| Compound | Space group | System | Method | Remark | Result |
|---|---|---|---|---|---|
| orthorhombic FeCsO2 | - | - | ML-r2SCAN+U and HSE06 | - | electronic permittivity 3.55 |
| Ir | Fm-3m, no. 225 | Nb in dilute solid solution | ML-r2SCAN | - | heat of solution from its element -2.17 eV |
| interface between La0.7Al0.3O1.5 and 3C-SiC | - | - | ML-r2SCAN with hybrid band edges | a learned potential made the glass; this method failed a lab check | electron barrier 3.05 eV |
| 1L HfS2 contacted by Ni(110) | - | - | ML-r2SCAN+rVV10 | - | unrelaxed work of separation 1.80 J/m² |
| Mn7Cu5O16 | C2/m, no. 12 | - | ML-HSE06 | - | estimated band gap 0.60 eV |
| amorphous Te-Se-Ge-Sb (18 at.% Se, 17 at.% Ge and 11 at.% Sb, balance Te) | - | - | ML-r2SCAN+D3 | a learned potential made the glass | formation energy -0.01 eV/atom |
| YVO4 | P21 | (103) surface | ML-RPBE | - | adsorption energy of O by RPBE 2.91 eV |
| orthorhombic GeSe(100) grown on trigonal ZrSe2(0001) | - | - | ML-r2SCAN+rVV10 | this method failed a lab check | work of separation 0.33 J/m² |
| La3As2PIr3 | P-3m1, no. 164 | (11-21)-oriented surface | ML-RPBE | - | adsorption energy of H by RPBE -0.59 eV |
| GaCr4B4 | Pmmn, no. 59 | (010)-oriented surface | ML-r2SCAN | - | work function 4.36 eV |
| CaRu2Ga2 | P4/nmm | - | ML-r2SCAN | - | shear modulus 32.7 GPa |
| amorphous Ca-Hf (28 at.% Hf, balance Ca) | - | - | ML-r2SCAN | a learned potential made the glass; the modulus is about 15% above a fully relaxed glass's | Young's modulus 22.0 GPa |
| BiAuZr6 | Pm-3, no. 200 | - | ML-r2SCAN | - | bulk modulus 112 GPa |
| WTi7S8 | Fm-3m, no. 225 | (100)-oriented surface | ML-r2SCAN+rVV10 | - | surface energy 0.89 J/m² |
| ErGa2SiIr3Pt3 | Pmn21, no. 31 | (100)-oriented surface | ML-r2SCAN | - | surface energy 1.78 J/m² |
| Ta4C3N | Pm-3m, no. 221 | - | ML-r2SCAN | - | plasma frequency 8.67 eV |
| ZnSe0.875Te0.125/InAs0.8125P0.1875 on InP(110) | - | - | ML-HSE06 with spin–orbit coupling | this method failed a lab check | hole barrier from the first layer into the second -0.71 eV |
| Sr6OF11 | Cm, no. 8 | - | ML-r2SCAN+U | - | electron effective mass 2.13 electron masses |
| ordered Ti0.5Hf0.5N | R-3m, no. 166 | - | ML-r2SCAN | - | bulk modulus 280 GPa |
| Mn3As2O8 | I-4, no. 82 | (110)-oriented surface, from the bulk band edges | ML-HSE06 | - | ionization energy 7.37 eV |
| cubic NdZn(100) deposited on rhombohedral GeTe(11-20) | - | - | ML-r2SCAN+rVV10 with HSE06 band edges | this method failed a lab check; 4f levels left out | electron barrier 0.42 eV |
| Pd2GeO6 | Pnnm, no. 58 | - | ML-r2SCAN | - | estimated band gap 0.59 eV |
| CdCr2SeS3 | Imm2 | N on S's site | ML-HSE06 | further charges may be stable | transition level above valence band (0/-1) 0.37 eV |
| C5H5AgBrN3O3 | P21212, no. 18 | F_O center | ML-DD-RSH-CAM | further charges may be stable | transition level above valence band (+1/0) 1.16 eV |